Surrogate-model predictions for real and hypothetical materials (not calculations)

Formula & Space group & Method & Remark & Estimated Eg [eV] \\
\hline
rhombohedral DyInTe2 & R-3m, no. 166 & ML-hybrid DFT (HSE06) & 4f levels left out & 0.3 \\
monoclinic K2EuF4 & P2_1/c, no. 14 & ML-hybrid DFT (HSE06) & - & 2.4 \\
Ag2Ta4O11 & R-3c & ML-hybrid DFT (HSE06) & - & 4.1 \\
HgZnBr4 & I41/a & ML-hybrid DFT (HSE06) & - & 3.0 \\
triclinic N24H28Ac2O26 & P-1, no. 2 & ML-hybrid DFT (HSE06) & - & 3.1 \\
TbGaO3 & Pnma & ML-hybrid DFT (HSE06) & 4f levels left out & 5.9 \\
AuTi2Mo8 & C2/c & ML-hybrid DFT (HSE06) & - & 0.0 \\
In6GaBi2 & C2/m & ML-hybrid DFT (HSE06) & - & 0.0 \\
orthorhombic AlS2F & C222_1, no. 20 & ML-hybrid DFT (HSE06) & - & 2.3 \\
monoclinic C20H15NS & P2_1, no. 4 & ML-hybrid DFT (HSE06) & - & 3.3 \\
orthorhombic Ga2AlAs3 & C222_1, no. 20 & ML-DD-RSH-CAM with spin-orbit coupling & - & 1.8 \\
monoclinic La5WN4 & C2/m, no. 12 & ML-hybrid DFT (HSE06) & - & 0.0 \\
trigonal Rb9Mn3CdW2Cl31 & P-3, no. 147 & ML-hybrid DFT (HSE06) & - & 0.6 \\
Ba3Ca3Al7O16F & I-42d & ML-hybrid DFT (HSE06) & - & 5.7 \\
triclinic CoCr3N6As2O24 & P1, no. 1 & ML-hybrid DFT (HSE06) & - & 1.7 \\
trigonal La3NbSe2 & P3m1, no. 156 & ML-hybrid DFT (HSE06) & - & 0.0 \\
tetragonal NaAgO & I4/mmm, no. 139 & ML-hybrid DFT (HSE06) & - & 2.5 \\
monoclinic MgCdTe2 & Cc, no. 9 & ML-hybrid DFT (HSE06) & - & 2.4 \\
orthorhombic Li(BH3)Cl & Cmc2_1, no. 36 & ML-hybrid DFT (HSE06) & - & 7.6 \\
orthorhombic CaGa2N2 & Pnnm, no. 58 & ML-G0W0 with spin-orbit coupling & - & 2.3 \\
orthorhombic Co2S2BrCl & Pmm2, no. 25 & ML-hybrid DFT (HSE06) & - & 0.7 \\
monoclinic Cu6TeSe2 & C2/c, no. 15 & ML-GW (G0W0@HSE06) & - & 0.5 \\
orthorhombic La2CdZnTe5 & Cmc2_1, no. 36 & ML-hybrid DFT (HSE06) & - & 1.3 \\
orthorhombic SrLuAgS3 & Cmcm, no. 63 & ML-DD-r2SCANH with spin-orbit coupling & - & 3.1 \\
monoclinic Al3Ge3Ru2O16 & Pm, no. 6 & ML-hybrid DFT (HSE06) & - & 1.1 \\
monoclinic La2ScBS6 & P2_1/c, no. 14 & ML-hybrid DFT (HSE06) & - & 2.5 \\
triclinic PdSc7W12O48 & P1, no. 1 & ML-hybrid DFT (HSE06) & - & 2.6 \\
CuAg5Si & P4/mmm & ML-hybrid DFT (HSE06) & - & 0.0 \\
orthorhombic SrPtSb2 & Cmcm, no. 63 & ML-hybrid DFT (HSE06) & - & 0.0 \\
rhombohedral Li2CeSb14Se17S7 & R3, no. 146 & ML-GW (G0W0@r2SCAN) & - & 1.1 \\
triclinic Na5InTe3 & P-1, no. 2 & ML-DD-r2SCANH with spin-orbit coupling & - & 2.3 \\
C22H20CoV6O10 & P-1 & ML-hybrid DFT (HSE06) & - & 2.2 \\